# Values estimated by a neural network for real and hypothetical materials (not simulated directly)

ML-r2SCAN+rVV10 gives C₃H₈CaNO₇P (space group P2₁) a splitting of the top two valence bands of 0.001 eV.
ML-r2SCAN+rVV10 gives Sn₁₂H₉ClN₄O₃ (space group Cc) a splitting of the top two valence bands of 0.021 eV.
ML-r2SCAN+rVV10 predicts that N4H8Cl3ScO (space group P21/m) has a splitting of the top two valence bands of 0.005 eV.
ML-r2SCAN+rVV10 predicts that C₁₆H₁₅N₃O₆ (space group P1) has a splitting of the top two valence bands of 0.231 eV.